formula	space group	theory	result
Ca2Y3Sn7Ir2Rh4	I4/mmm	ML-r2SCAN	binding energy per atom relative to free atoms (SOC included) 4.73 eV per atom
Nb6GeSe3S2	C2/m	ML-r2SCAN	ε2^inter(3 eV) 12.0